La2NiCo3As4 in P-4m2
functional: ML-r2SCAN meta-GGA
Drude plasma energy ħΩ_p: 3.11 eV

CaFeCoSi2 in I-4m2
functional: ML-r2SCAN meta-GGA
Drude plasma energy ħΩ_p: 3.06 eV

Ba3LaSb2O9 in P-3m1
functional: ML-r2SCAN meta-GGA
Drude plasma energy ħΩ_p: 2.11 eV

Y12Co6Sb in P4/mmm
functional: ML-r2SCAN meta-GGA
Drude plasma energy ħΩ_p: 1.45 eV